Formula & Symmetry & System & Theory & Remark & Valence band maximum below the vacuum level [eV] \\
\hline
CsLiPaTe3 & P21/m, #11 & (0 1 0) surface, from the bulk band edges & ML-r2SCAN+rVV10 & - & 3.58 \\
Sm3Cu3Sb4 & I-43d & (100) surface, from the bulk band edges & ML-r2SCAN meta-GGA & 4f levels left out & 4.02 \\
MnInAlTe4 & I-4 & (001) surface, from the bulk band edges & ML-r2SCAN+rVV10 & - & 6.10 \\
MgHg2O3 & Imm2, #44 & (1 0 0) surface, from the bulk band edges & ML-r2SCAN+rVV10 & - & 5.91 \\